In place of calculations or measurements, all entries below give a machine-learned model's estimate of what the named method would yield. Some random noise has been added.

For Ag at a site normally held by Ge adjacent to the La-on-Ge substitution in Ge (Fd-3m), estimated HSE06 gives the neutral binding energy (referenced to the two isolated neutral defects, positive if pairing is favoured) as 1.6 eV.
The estimated HSE06 data give the total binding energy (neutral cluster relative to all its separate neutral parts, positive if bound) for the vacancy-dopant cluster Ga2SnV in silicon as about 4.2 eV.
Our estimated HSE06 estimate of the binding energy (drop in energy from two distant neutral defects to one neutral pair) for a pair of adjacent defects in silicon comprising a substitutional B atom and substitutional Al on the Si site is 0.1 eV.
With estimated HSE06, the neutral-state binding energy for the nearest-neighbour configuration of a vacant lattice site and Mg at a site normally held by Ge in Ge is 2.1 eV.
For interstitial Co next to Pt on the Si sublattice in SiGe (remark: all defects neutral), estimated HSE06 gives the pair binding energy as 1.4 eV.
